These notes report only estimates from a machine-learned model of what the named methods would give, not calculations or measurements. Some random noise has been added.

Turning to the 1NN complex of Cu on the Sc sublattice with one Zn atom in an interstitial position in bixbyite Sc2O3, the ML-HSE06 binding energy (separated minus paired, all defects neutral) amounts to about 6.5 eV.
ML-HSE06 predicts the defect-pair binding energy for an extra Mo atom between lattice sites with the H_F substitutional defect as its nearest neighbour in fluorite CaF2 (remark: all defects neutral) to be about 4.2 eV.
Question: For the Cr interstitial held at a vacancy whose nearest neighbours include two Al in silicon, what is the trap binding energy (last interstitial only, all species neutral, positive if trapped) in ML-HSE06? Answer: about 2.7 eV.
Here the work of separation (relaxed, with the impurity staying on whichever surface gives the lower energy) for Pd(001) on polar orthorhombic hafnia-type ZrO2(110) with Mn at 0.75 monolayer coverage trapped beneath the film (remark: not checked against measurements) is given by ML-r2SCAN as about 1.9 J/m².
With the ML-HSE06 functional, the defect-pair binding energy for a single Ni interstitial as a nearest neighbour of a single Au interstitial in HfO2 (P21/c) (remark: all defects neutral) works out to about 2.3 eV.
The ML-r2SCAN data give the work of separation for the interface between Ta(110) and Ni2Si(100) (Co2Si structure) containing O at an areal density of 6.4 nm^-2 (remark: not checked against measurements) as 1.36 J/m2.
For a defect pair in In0.5Ga0.5As, with In and Ga in alternate (001) planes (the real alloy is mostly random) with a single Au interstitial next to the C_i defect, the ML-HSE06 defect binding energy (pair and separate parts all uncharged, positive means bound) is about 1.2 eV.
Turning to the Ir(111)/Pd2Si(0001) (Fe2P structure) stack with 8.3e14 atoms/cm² of O between the layers (remark: not checked against measurements), the ML-r2SCAN relaxed adhesion energy (work per area to split the interface, minimized over which surface keeps the impurity) amounts to 1.42 J/m².
In this work, the defect-pair binding energy for the first-neighbour pair formed by substitutional Pt on the N site and the Nb interstitial in Si2N2O (remark: all defects neutral) at the ML-HSE06 level is 3.0 eV.
For the separation energy per unit area (after relaxation, impurity kept on the side that minimizes the energy) of Ag(001) on ZrO2(001) (tetragonal zirconia structure) with B at 10.8 atoms per nm² trapped beneath the film (remark: this method failed a lab check: a work of adhesion's change between two substrates), ML-r2SCAN+rVV10 yields 1.0 J/m2.
For TiAl(101) on Pd-ended PdCoO2(0001) (delafossite structure) with 0.40 ML of Zr trapped beneath the film (remark: this method has passed no lab check, and failed one on pairs that react), the separation energy per unit area (after relaxation, impurity kept on the side that minimizes the energy) at the ML-r2SCAN+rVV10 level of theory is 3.19 J/m².
Note on a pair of adjacent defects in bixbyite Sc2O3 comprising substitutional Al on the Sc site and B at an interstitial site: neutral complex binding energy with ML-HSE06 is about 0.5 eV.
With the ML-HSE06 functional, the defect-defect binding energy for the first-neighbour pair formed by the Pd_i defect and an extra Cr atom between lattice sites in Ge (Fd-3m) (remark: all defects neutral) works out to 0.8 eV.
